Values estimated by a neural network for materials that may not exist.

[ML-r2SCAN] GdOs2C2 [P4/mbm]: C11 = 395 GPa
[ML-r2SCAN+U] MnAlO(VO4) [P21/c], at 300 K: ρc_v = 2.41 MJ/(m³ K)
[ML-r2SCAN] Np₄Ag₉Ge₃ [Cmm2, no. 35]: Fermi-level spin polarization magnitude = 0.8 %
[ML-r2SCAN] Ir₆Ga₅Ba [Immm, no. 71]: largest intraband plasma frequency = 4.76 eV
[ML-r2SCAN] YMg₁₉PaCr₄Ni [I4/mmm, no. 139]: C44 = 45.9 GPa
[ML-r2SCAN+rVV10] La(001)/Ti-ended Ti₂AlN(0001) interface: interfacial spacing d = 2.77 Å
[ML-r2SCAN and HSE06] Ca₈IrPb₃F₃₂ [R3m, no. 160]: total intensity of the IR-active modes = 10024 km/mol
[ML-r2SCAN] CaTeO₃ (calcium tellurite) [Pnma, no. 62], at 300 kelvin: median group velocity of heat-carrying phonons = 2.34 km s⁻¹
[ML-r2SCAN+rVV10] Ho₅CuS₄ [C2/m, no. 12]: average elastic wave velocity v_m = 2.86 km s⁻¹
[ML-r2SCAN] BaTi(PO4)2 [C2/c]: zero-point energy = 89 meV atom⁻¹
[ML-r2SCAN] Co6Pt2Si [Fmmm]: interband imaginary permittivity ε″ at 3 eV = 14.2
[ML-r2SCAN+rVV10] Er(0001) deposited on Ta₂AlC(0001): work function of Er minus that of Ta₂AlC = -1.61 eV
[ML-r2SCAN] Ca₂Ga₂Ge₂IrRh₃ [R3m, no. 160]: interband imaginary permittivity ε″ at 3 eV = 9.4
[ML-r2SCAN] TiCoPd [Cmcm]: mean interband ε″ (800–2500 nm) = 33.7
[ML-r2SCAN] ZnGa₂FeAu₆ [P-3m1, no. 164]: hyperbolic window width = 0.000 eV
[ML-r2SCAN+rVV10] CoCr₇Br₁₂ [R-3, no. 148]: average elastic wave velocity v_m = 1.97 km s⁻¹